| Compound | Space group | Case | Functional | Remark | Result |
|---|---|---|---|---|---|
| tetragonal ZnCdSe₂ | #122 | Li substituting for Zn (LiZn) | ML-r²SCAN+rVV10 with HSE06 band edges | further charges may be stable | (−/0) defect level above the top of the valence band 0.07 eV |
| Ni-B-Y metallic glass (19 at.% B and 15 at.% Y, balance Ni) | - | - | ML-DFT-r2SCAN | a learned potential made the glass; the modulus is about 15% above a fully relaxed glass's | Young's modulus 108 GPa |
| triclinic Rb₂Cd₂Si₃Sn₂B₄ | #1 | - | ML-r²SCAN+rVV10 | - | mh* 0.39 mₑ |
| hexagonal K₅PS | #194 | - | ML-DFT-HSE06 | - | estimated band gap Eg 1.11 eV |
| amorphous zirconium lanthanum titanium oxide (Zr₀.₆₄La₀.₂₆Ti₀.₁O₁.₈₇) | - | - | ML-DFT-r2SCAN | a learned potential made the glass | total dielectric constant (electronic + ionic) 24.3 |
| CaSnO₃(10-14) (R-3)/AlSb(110) (F-43m) | - | - | ML-r²SCAN+rVV10 with HSE06 band edges | - | valence band offset of CaSnO₃ with respect to AlSb -3.56 eV |
| Mo₃Ge(110) (Pm-3n)/GeTe(11-20) (R3m) interface | - | - | ML-r²SCAN+rVV10 with HSE06 band edges | this method failed a lab check | electron injection barrier 0.55 eV |
| orthorhombic In₄BaSe₇ | #62 | - | ML-DFT-r2SCAN | - | K0 25.1 GPa |